Calculated results with some random noise added

1. alpha-Al2O3 (R-3c, rhombohedral), Cu interstitial complexed with a substitutional C impurity at the O site (Cu_{i}–C_{O}): approximate HSE06 (remark: the host may rearrange around C_O–Cu_i(+3); a level of C_O–Cu_i may be missing) trap level E_t − E_v (3+/1+) 2.02 eV
2. monoclinic HfO2, Li interstitial complexed with a substitutional C impurity at the O site (Li_{i}–C_{O}): approximate HSE06 binding energy of the complex (E_F = E_v + E_g/2, energy released on pairing) 0.25 eV
3. GaN, substitutional Li impurity at the Ga site complexed with a substitutional As impurity at the N site (LiGa–AsN): approximate HSE06 (remark: As_N–Li_Ga(+2) can rearrange into a lower defect; As_N–Li_Ga(+2) has rearranged away from the named sites; As_N–Li_Ga can rearrange into a lower defect) binding energy of the complex (As_{N}^• + Li_{Ga}^• ⇌ (As_{N}–Li_{Ga})^••, energy released on pairing) 3.9 eV
4. β-Ga2O3 (C2/m), Al on Ga's site next to a vacancy of O: approximate HSE06 (remark: Al_Ga–v_O(+2) has rearranged away from the named sites) trap level E_t − E_v (2+/0) 2.92 eV